Machine-learning estimates, not calculations

{"formula": "3C-CSi", "case": "O_i diffusion, q = -2", "xc": "ML-estimated r²SCAN", "migration barrier [eV]": 2.43}